- amorphous Si$_{62}$N$_{10}$O$_{14}$H$_{14}$ (at.%, mass density 2.507 g cm⁻³): ML-r2SCAN+rVV10 (remark: a learned potential made the glass) energy of formation ΔE$_{f}$ -0.51 eV atom⁻¹
- Y$_{3}$IrAg$_{2}$(01$\bar{1}$1) slab (P$\bar{3}$m1): ML-r2SCAN meta-GGA workfunction 3.02 eV
- K$_{12}$I$_{2}$Br$_{5}$Cl$_{5}$ (C2/m): ML-HSE06 hybrid DFT estimated VBM–CBM gap 5.15 eV
- C14H8N2O8 (P-1): ML-HSE06 hybrid DFT electronic contribution to the dielectric constant 3.01